According to ML-DFT (r2SCAN), MgTiF6 [R-3] has a mean electron effective mass of 27.2 m_e.

At the ML-r2SCAN, without spin-orbit coupling, over all directions level, Cs2Bi2V2WO12 [C2/m] shows a mean electron effective mass of 3.0 m_e.

At the ML-r2SCAN+rVV10 level, Ge16H10ClNO2 [P-1] shows a mean electron effective mass of 0.69 m_e.

According to ML-r2SCAN+rVV10, C15H14O5 [P21] has a mean electron effective mass of 8.7 m_e.

According to ML-r2SCAN+rVV10, the cesium sodium indium telluride Cs3NaIn4Te8 [Fmm2] has a mean electron effective mass of 0.38 m_e.

At the ML-r2SCAN+rVV10 level, Cs14Rb6Cd6Cu3Br38 [P1] shows a mean electron effective mass of 18.2 m_e.

According to ML-r2SCAN+rVV10, Rb2ZrBr5Cl [I4mm] has a mean electron effective mass of 1.59 m_e.

At the ML-r2SCAN+rVV10 level, C16H13TaO2 [P-1] shows a mean electron effective mass of 7.9 m_e.

At the ML-r2SCAN+rVV10 level, CdBi2O(BO3)2 [Pnma] shows a mean electron effective mass of 0.95 m_e.

At the ML-r2SCAN+rVV10, without spin-orbit coupling, over all directions level, the hafnium molybdenum sulfide HfMo2S8 [P-3m1] shows a mean electron effective mass of 0.64 m_e.

According to ML-DFT (r2SCAN), the cesium thallium plutonium oxide Cs3Tl2PuO6 [C2/m] has a mean electron effective mass of 7.6 m_e.

At the ML-DFT (r2SCAN) level, the titanium tin oxide TiSn2O6 [P-421m] shows a mean electron effective mass of 1.14 m_e.

At the ML-DFT (r2SCAN) level, the sodium lithium lanthanum fluoride NaLiLa2F8 [Cmcm] shows a mean electron effective mass of 15.1 m_e.

According to ML-r2SCAN+rVV10, without spin-orbit coupling, over all directions, KRbSiS3 [C2/m] has a mean electron effective mass of 1.04 m_e.

According to ML-r2SCAN+rVV10, H14S17O [P2221] has a mean electron effective mass of 3.5 m_e.

At the ML-r2SCAN+rVV10 level, Tc3SeI4Br3 [P3m1] shows a mean electron effective mass of 2.9 m_e.

According to ML-r2SCAN+rVV10, boron oxyfluoride (BOF) [Cm] has a mean electron effective mass of 0.70 m_e.

According to ML-DFT (r2SCAN), the sodium scandium hafnium sulfide NaScHfS4 [Imma] has a mean electron effective mass of 0.62 m_e.

According to ML-r2SCAN+U, AcCrNiMoP2O13 [Pm] has a mean electron effective mass of 9.4 m_e.

According to ML-r2SCAN+U, Rb2Co2O3 [Pnma] has a mean electron effective mass of 0.77 m_e.

At the ML-HSE06 with spin-orbit coupling where it matters, over all directions level, the cadmium zirconium nitride CdZrN2 [P3m1] shows a mean electron effective mass of 0.61 m_e.

According to ML-r2SCAN+rVV10, the sodium gadolinium selenide NaGdSe2 [R-3m] has a mean electron effective mass of 0.60 m_e.

According to ML-r2SCAN+rVV10, CuNb2PS10 [C2/c] has a mean electron effective mass of 2.30 m_e.

According to ML-DFT (r2SCAN), the potassium sodium zirconium sulfide KNaZrS3 [C2/m] has a mean electron effective mass of 1.18 m_e.

At the ML-DFT (r2SCAN) level, the lead zinc oxide Pb3Zn2O8 [C2/m] shows a mean electron effective mass of 0.199 m_e.

At the ML-DFT (r2SCAN) level, the calcium lithium scandium sulfide CaLiScS3 [Pbcn] shows a mean electron effective mass of 0.86 m_e.

According to ML-DFT (r2SCAN), Sr2InVO6 [Cmc21] has a mean electron effective mass of 5.6 m_e.

At the ML-r2SCAN+rVV10 level, YGaTe3 [Ama2] shows a mean electron effective mass of 0.35 m_e.

According to ML-r2SCAN+rVV10, the cesium gadolinium sulfide CsGdS4 [P4/nbm] has a mean electron effective mass of 0.76 m_e.

According to ML-DFT (r2SCAN), M-type barium hexagallate has a mean electron effective mass of 0.28 m_e.

According to ML-r2SCAN+rVV10, potassium hexachlorotellurate (K2TeCl6) [P21/m] has a mean electron effective mass of 1.26 m_e.

At the ML-r2SCAN+rVV10 level, the barium radium calcium telluride Ba3RaCa2Te6 [C2/m] shows a mean electron effective mass of 0.39 m_e.